Estimates from a network trained on simulations for real and hypothetical materials

Formula  Method  Remark  Predicted Tauc gap [eV]
melt-quenched amorphous 90HfO2–10SrO (mol%)  ML-r2SCAN with HSE06's shift  a learned potential made the glass; this method failed a lab check  5.5
melt-quenched amorphous Sb24Ge13Ag17Se46  ML-r2SCAN with HSE06's shift  a learned potential made the glass; this method failed a lab check  0.8
melt-quenched amorphous Hf0.77B0.12Al0.11O1.191N0.463  ML-r2SCAN with HSE06's shift  a learned potential made the glass; this method failed a lab check  3.9
amorphous Ge10Sb9Te64Se17  ML-r2SCAN with HSE06's shift  a learned potential made the glass; this method failed a lab check  0.7
melt-quenched amorphous P38Se62  ML-r2SCAN with HSE06's shift  a learned potential made the glass; this method failed a lab check  1.8
melt-quenched amorphous Ti0.52Zr0.48O0.8N0.8  ML-r2SCAN with HSE06's shift  a learned potential made the glass; this method failed a lab check  2.9
melt-quenched amorphous Te6Se94  ML-r2SCAN with HSE06's shift  a learned potential made the glass; this method failed a lab check  1.3
melt-quenched amorphous 31.1B2O3–36.1SiO2–17.2Nb2O5–15.6Al2O3 (mol%)  ML-r2SCAN with HSE06's shift  a learned potential made the glass; this method failed a lab check  4.7